Estimates, from a fitted model

For each compound: ML-estimated fundamental gap [electronvolts]; ML-estimated heat of formation [eV per atom]; ML-estimated static dielectric constant; ML-estimated volume modulus [GPa]
Cs2PtSe8 | 1.47, -0.55, 10.3, 17.4
GaN$_{0.94}$As$_{0.06}$ | 2.70, -0.67, 10.3, 186
Zn$_{0.95}$K$_{0.05}$O (space group P6$_3$mc, No. 186) | 3.18, -1.81, 8.5, 132
Pb$_{2.33}$Sn$_{0.67}$O$_4$ | 2.54, -1.35, 41.0, 54
La2ZnBi2O7 | 2.79, -2.37, 33.2, 90
CuCSNI$_{0.0078}$Br$_{0.0022}$ | 3.85, 0.16, 5.2, 39.6
Zn$_2$Y$_2$GeO$_7$ | 4.53, -2.79, 12.2, 145
In$_{3.4}$Al$_{0.6}$Se$_3$ | 0.98, -0.53, 24.6, 30.6